Estimated by a model fitted to DFT

Calculations on cadmium bromide (0001) [4H polytype]/hexagonal zinc sulfide (0001)A with ML-r²SCAN+rVV10 yield a work of separation W_sep of 0.16 J m-2.
Calculations on tungsten ditelluride (001)/tin monosulfide (100) with ML-r²SCAN+rVV10 (remark: this method failed a lab check: work of separation) yield a work of separation W_sep of 0.34 J m-2.
With ML-r²SCAN+rVV10, we obtain for VTc (100)/indium (101) a work of separation W_sep of 3.19 J m-2.
Calculations on Fm-3m Ag(110) on Pbcm CaNb2O4(100) with ML-r²SCAN+rVV10 (remark: this method failed a lab check: work of separation) yield a work of separation W_sep of 1.25 J m-2.
With ML-r²SCAN+rVV10, we obtain for Fm-3m Rh(111) on Immm Sr2PdO3(001) (remark: this method failed a lab check: work of separation) a work of separation W_sep of 1.1 J m-2.
With ML-r²SCAN+rVV10, we obtain for FeNi (001)/silver subfluoride (01-11) a work of separation W_sep of 2.43 J m-2.
Calculations on Na(110) on B-ended AlB2(0001) (aluminium diboride structure) with ML-r²SCAN+rVV10 (remark: this method has passed no lab check, and failed one on pairs that react) yield a work of separation W_sep of 2.02 J m-2.
Calculations on P4/mmm TiAlN2(001) [rock salt (100)] on P42/m PdS(001) with ML-r²SCAN+rVV10 (remark: this method failed a lab check: work of separation) yield a work of separation W_sep of 2.61 J m-2.
With ML-r²SCAN+rVV10, we obtain for RbLaSe2 (10-14)/SrSi6N8 (100) a work of separation W_sep of 1.66 J m-2.
With ML-r²SCAN+rVV10, we obtain for Hf5Ge3 (10-10)/rubidium selenide (110) (remark: this method failed a lab check: work of separation) a work of separation W_sep of 1.03 J m-2.
With ML-r²SCAN+rVV10, we obtain for strontium titanate (100)/strontium fluoride (110) a work of separation W_sep of 1.32 J m-2.
Calculations on copper (110)/V8N (100) with ML-r²SCAN+rVV10 yield a work of separation W_sep of 4.26 J m-2.
With ML-r²SCAN+rVV10, we obtain for cubic cadmium selenide (100)/K2MgH4 (001) a work of separation W_sep of 0.52 J m-2.
Calculations on Nb3B2 (111)/barium zinc fluoride (010) with ML-r²SCAN+rVV10 (remark: this method failed a lab check: work of separation) yield a work of separation W_sep of 0.87 J m-2.
With ML-r²SCAN+rVV10, we obtain for YAg (111)/platinum monogermanide (011) a work of separation W_sep of 2.97 J m-2.
With ML-r²SCAN+rVV10, we obtain for KSmS2 (10-14)/cubic zinc sulfide (100) a work of separation W_sep of 0.67 J m-2.